Estimates, from a fitted model

compound | ML-estimated energy gap [eV]
SrNd1.98La0.02Se4 | 2.13
LaMnP0.7As0.3O | 1.00
Be0.9Zn0.1S | 4.26
Sn0.28Te0.08Pb0.92Se0.72 | 0.30
ZnGa2Se3S | 2.75
Ge0.02Sn0.98O | 1.28
Cs2Ni3B6O13 | 3.70
KAg5Te3 | 0.60
Mn0.77Zn0.23GeN2 | 2.69
Rb2Mg0.12Hg2.88Se4 | 1.87
EuHgSn0.85Pb0.15S4 | 2.08
K0.98Rb0.02TiAsO5 | 3.22
Al0.27Ga0.73Sb | 0.99
CsCa2AlCl2O3 | 6.73
EuAlTe3 | 1.13
Au11Ba4FO20 | 2.07
NaY0.08Ce0.92S2 | 2.36
Ca1.8Mn0.2CuO3 | 1.58
PbSe0.85S0.15 | 0.22
Cs2SnI5.68Br0.32 | 1.27
NaCa18Ti3PO27 | 4.43
BiAsSe2O | 0.86
CuGa0.26Cr0.74O2 | 2.96
V2O4.98Se0.02 | 2.19